Machine-learning estimates, not calculations

ML-predicted r2SCAN+rVV10 gives R-3m PdCoO2(01-12) on P21/m TaSe3(001) an interfacial work of separation of 0.6 J/m².
ML-predicted r2SCAN+rVV10 gives silver(110) [Fm-3m] on top of cesium(100) [Im-3m] an interfacial work of separation of 0.9 J/m².
ML-predicted r2SCAN+rVV10 predicts that titanium(III) oxide (11-20) [R-3c] on top of copper(110) [Fm-3m] has an interfacial work of separation of 1.5 J/m².
ML-predicted r2SCAN+rVV10 predicts that yttrium antimonide (100) [Fm-3m] on top of yttrium phosphide (100) [Fm-3m] has an interfacial work of separation of 0.7 J/m².